# Machine-learning estimates for materials that may not exist (not simulated directly)

[ML-r2SCAN] bcc molybdenum, S at infinite dilution: heat of solution from its element = 1.2 eV
[ML-r2SCAN] Cu3Zr/a-ZrO2 gate stack (remark: a learned potential made the glass): unrelaxed work of separation = 2.6 J/m²
[ML-r2SCAN with HSE06 band edges] orthorhombic lanthanum rhodate, N-for-O substitution (N_O) (remark: further charges may be stable): transition level above valence band (+1/0) = 0.6 eV
[ML-r2SCAN] Ti3GeO8 (space group P2/m): bulk modulus = 236 GPa
[ML-r2SCAN+rVV10] Ti2SbTe2 (2L) (remark: this method failed a lab check): work of separation = 0.38 J/m²
[ML-r2SCAN+rVV10] amorphous zinc aluminum tin oxide (Al/(Zn+Al+Sn) = 0.36, Sn/(Zn+Al+Sn) = 0.2) (remark: a learned potential made the glass): density = 5.0 g/cm³
[ML-r2SCAN] Mo2NbHgB4 (space group No. 187): estimated band gap = 0.0 eV
[ML-r2SCAN+rVV10] ZrAu3 (space group No. 59): shear modulus = 52 GPa